Estimates, from a fitted model

Bi1.52In0.48Se3 — ML-estimated bandgap: 0.9 eV
LiTa$_{2.95}$Nb$_{0.05}$Sb$_4$O$_{12}$ — ML-estimated bandgap: 3.3 eV